# Learned estimates of DFT results for possibly hypothetical materials (not simulated directly)

- orthorhombic MgB2C2 (Pnnm, no. 58), calculated at 300 K: ML-DFT-r2SCAN off-diagonal contribution to lattice thermal conductivity in percent 1
- rhombohedral MgSb2S4 (R-3m, no. 166), calculated at 300 K: ML-r²SCAN+rVV10 off-diagonal contribution to lattice thermal conductivity in percent 13
- rhombohedral SrHgI2 (R-3m, no. 166), calculated at 300 K: ML-r²SCAN+rVV10 off-diagonal contribution to lattice thermal conductivity in percent 10
- trigonal FeIrBr6 (P-31c, no. 163), calculated at 300 K: ML-r²SCAN+rVV10 off-diagonal contribution to lattice thermal conductivity in percent 4
- orthorhombic MgCd2Se3 (Imm2, no. 44), calculated at 300 K: ML-DFT-r2SCAN off-diagonal contribution to lattice thermal conductivity in percent 2
- monoclinic Sr4InWO8 (C2/m, no. 12), calculated at 300 K: ML-r²SCAN+U off-diagonal contribution to lattice thermal conductivity in percent 20
- triclinic BaNa2V2MoO10 (P-1, no. 2), calculated at 300 K: ML-r²SCAN+rVV10 off-diagonal contribution to lattice thermal conductivity in percent 32
- orthorhombic BaY2Te4 (Pnma, no. 62), calculated at 300 K: ML-r²SCAN+rVV10 off-diagonal contribution to lattice thermal conductivity in percent 9
- triclinic MgZnGe2As3P (P1, no. 1), calculated at 300 K: ML-r²SCAN+rVV10 off-diagonal contribution to lattice thermal conductivity in percent 0
- Ga3AlN4 (Cm), at 300 K: ML-DFT-r2SCAN off-diagonal contribution to lattice thermal conductivity in percent 0
- monoclinic AlV3FeIrO9 (C2/m, no. 12), calculated at 300 K: ML-r²SCAN+U off-diagonal contribution to lattice thermal conductivity in percent 4
- monoclinic SrCu2(AsO4)2 (P21/c, no. 14), calculated at 300 K: ML-DFT-r2SCAN off-diagonal contribution to lattice thermal conductivity in percent 27
- MgCdS2 (I41/amd), at 300 K: ML-DFT-r2SCAN off-diagonal contribution to lattice thermal conductivity in percent 10
- Ca4ZnO5 (C2/m), at 300 K: ML-DFT-r2SCAN off-diagonal contribution to lattice thermal conductivity in percent 22
- orthorhombic Ba2CuUO6 (P212121, no. 19), calculated at 300 K: ML-DFT-r2SCAN off-diagonal contribution to lattice thermal conductivity in percent 22
- K3La(AsO4)2 (P21), at 300 K: ML-DFT-r2SCAN off-diagonal contribution to lattice thermal conductivity in percent 42
- tetragonal NbIn3Cu4O12 (P4/mmm, no. 123), calculated at 300 K: ML-DFT-r2SCAN off-diagonal contribution to lattice thermal conductivity in percent 15
- ScMoCl6 (R-3), at 300 K: ML-r²SCAN+U off-diagonal contribution to lattice thermal conductivity in percent 6
- orthorhombic Mg2Ga2Se3Te2 (Fdd2, no. 43), calculated at 300 K: ML-r²SCAN+rVV10 off-diagonal contribution to lattice thermal conductivity in percent 4
- Sr2Tm(BO3)2Br (P21/m), at 300 K: ML-DFT-r2SCAN off-diagonal contribution to lattice thermal conductivity in percent 16
- monoclinic Cd2Sn2As3P (C2, no. 5), calculated at 300 K: ML-r²SCAN+rVV10 off-diagonal contribution to lattice thermal conductivity in percent 1
- orthorhombic YCrWO6 (Pna21, no. 33), calculated at 300 K: ML-r²SCAN+U off-diagonal contribution to lattice thermal conductivity in percent 5
- rhombohedral La2FeAlO6 (R-3, no. 148), calculated at 300 K: ML-r²SCAN+U off-diagonal contribution to lattice thermal conductivity in percent 15
- Sr7Tm2Np3ZnO20 (Pmc21), at 300 K: ML-DFT-r2SCAN off-diagonal contribution to lattice thermal conductivity in percent 24